Output of a DFT surrogate (not simulated directly).

1. PrIrSi₃ in I4mm: ML-r2SCAN plasma frequency 4.13 eV